The following values are all machine-learning estimates of the named functional's results, rather than calculations or measurements. Some random noise has been added.

With estimated r2SCAN+rVV10, the work of separation for the Ru(0001)/OsO2(110) (rutile structure) junction incorporating O at a coverage of 0.20 ML (remark: this method has passed no lab check, and failed one on pairs that react) is 2.04 J/m².
[estimated r2SCAN] The segregation energy per atom (most stable interface position minus a position inside the semiconductor) for the OsB2/Ge(001) interface with a single C atom replacing Ge (remark: an idealized interface) is -0.2 eV.
For the defect binding energy (pair and separate parts all uncharged, positive means bound) for a single Zr interstitial with an interstitial Cu atom as its nearest neighbour in wurtzite GaN, the estimated HSE06 value is 1.0 eV.
The pairing energy (isolated neutral defects minus neutral pair, positive if bound) obtained with estimated HSE06 for an extra Cu atom between lattice sites and the N interstitial side by side in θ-Al2O3 is 4.2 eV.
Checked the estimated HSE06 trap binding energy (last interstitial only, all species neutral, positive if trapped) for the H_i defect added to a vacancy whose nearest neighbours include two Al in Ge (Fd-3m) and got 2.4 eV.
